README: all listed values are machine-learned estimates of what the stated method would give and should not be cited as calculations or measurements. Some random noise has been added.

With estimated HSE06, the binding energy (positive if they attract) (between neutral defects) for interstitial C next to interstitial Fe in wurtzite BeO (P63mc) is 5.0 eV.
The short answer is that the estimated HSE06 Eb (neutral pair from neutral constituents, positive if bound) for the complex formed by a titanium monovacancy and interstitial nitrogen (V_Ti–N_i) in anatase (TiO2) is 4.0 eV.
For reference, the estimated HSE06 association energy (energy cost of separating the pair) for neutral pair from neutral constituents for the H_Ge-Zr_Si associate in zinc-blende Si0.5Ge0.5 (F-43m, no. 216, modeled as an ordered alloy) is about 2.8 eV.
The estimated HSE06 result for the pair dissociation energy (energy needed to split the neutral pair into isolated neutral defects) of Li at a site normally held by Te and an added Al atom on top of the layer side by side in 1L-MoTe$_2$ is 1.88 eV.
Applied to a complex of a P substitutional on Ga and a Sr substitutional on Ga (P(Ga)–Sr(Ga)) in monoclinic InGaZnO4 (P2/m, alloy in an ordered configuration), estimated HSE06 gives the binding energy (positive if they attract) (between neutral defects) as 3.98 eV.
Applied to the ErSi/Si(110) heterointerface hosting Be at a site normally held by Si (remark: an idealized interface), estimated r²SCAN gives the dopant segregation energy as about -2.2 eV.
Applied to La on Ge's site next to Sb on Ge's site in diamond-cubic Ge (Fd-3m), estimated HSE06 gives the E_bind for neutral pair from neutral constituents (> 0 is attractive) as 1.85 eV.
This section concerns Mo on a lattice site complexed with Ru on a lattice site in diamond-cubic Ge, whose binding energy (positive if they attract) (between neutral defects) in estimated HSE06 is about 1.2 eV.
The bulk-to-interface segregation energy obtained with estimated r²SCAN for the Ni_i defect placed at the CaGe$_2$-on-Si(111) interface (remark: an idealized interface) is -0.54 eV.
Method: estimated HSE06; property: Eb for neutral pair from neutral constituents (energy cost of separating the pair); structure: Bi on O's site next to interstitial Hf in hexagonal La2O3 (P-3m1); value: 3.07 eV.
The estimated HSE06 result for the complex binding energy for neutral defects (> 0 is attractive) of a substitutional aluminum impurity at the calcium site complexed with a substitutional chlorine impurity at the fluorine site in cubic calcium fluoride is 0.4 eV.
